cubic Sn7Zn (Fm-3m, cubic); ML-r2SCAN meta-GGA; electron-phonon resistivity at 300 K: 16.7 μΩ cm
tetragonal BaHoTiAs3Pt4 (P-4m2, tetragonal); ML-r2SCAN meta-GGA; plasma energy: 2.66 eV
tetragonal FeGeF7 (P4_2/mmc, tetragonal), at 300 K; ML-r²SCAN+U; isotopically pure κph: 3.7 W/(m·K)
tetragonal Rb2PBr5 (I4mm, tetragonal); ML-r²SCAN+rVV10 (remark: without LO-TO splitting); maximum zone-center phonon frequency (no LO-TO splitting): 373 cm-1
cubic ordered Hg0.25Cd0.75S (P-43m, cubic); ML-r²SCAN+rVV10; estimated VBM–CBM gap: 1.08 eV
a-Si0.63Al0.37Ox; ML-r2SCAN meta-GGA (remark: a learned potential made the glass); estimated band gap Eg including band-tail states: 4.72 eV
tetragonal Sn2HgMgP4 (I-42m, tetragonal), C replacing P; ML-HSE06 hybrid DFT (remark: further charges may be stable); (0/-) CTL above the VBM: 0.12 eV
tetragonal TiZnAg2S4 (I-4, tetragonal), (100) facet; ML-r2SCAN meta-GGA; surface energy γ: 0.54 J/m²
In0.6875Al0.3125As0.0625Sb0.9375/GaSb on InAs(001); ML-HSE06 with spin–orbit coupling (remark: this method failed a lab check); valence-band offset (first layer minus the second layer): 0.04 eV
ScSn2 in contact with AlGaN2(0001); ML-r2SCAN meta-GGA; γ_int: 0.33 J/m²
NASICON-type PbTi4P6O24; ML-r2SCAN meta-GGA; bulk modulus B: 81 GPa
a-Ta0.6Al0.4O1.8N0.2/ML MoS2 stack; ML-r²SCAN with hybrid band edges (remark: a learned potential made the glass; this method failed a lab check); conduction-band offset (insulator minus the semiconductor): 1.31 eV